Within ML-r2SCAN+rVV10, a Cu₂RaGeTe₄(110) slab (Ama2) is found to have an ionization potential of 4.68 eV. a MgBr₂·2H₂O(100) slab (C2/m) was studied in ML-r2SCAN, where its ionization potential equals 7.03 eV. a Zr₂SiN₄(001) slab (P2₁2₁2₁) was studied in ML-r2SCAN+rVV10, where its ionization potential equals 5.75 eV. a Ga₂Si₂TeSe(1-10) slab (P1) was studied in ML-r2SCAN, where its ionization potential equals 5.25 eV.